Predictions of a model fitted to DFT for possibly hypothetical materials (not simulated directly):

| compound | space group | theory | result |
|---|---|---|---|
| trigonal NaNb₉C₆S₆ | P3̄1m | ML-r²SCAN | bulk modulus 83 GPa |
| orthorhombic CuBiF | Immm | ML-HSE | estimated band gap 0.0 eV |